# Approximate values from a learned model for real and hypothetical materials (not first-principles results)

Hf4C2Te (C2/m), (31-1) surface by ML-RPBE -> adsorption energy of CH3 by RPBE 0.1 eV
Ru$_2$AlAs (P2$_1$/c), (010) face by ML-r²SCAN -> adsorption energy of H by r2SCAN -0.6 eV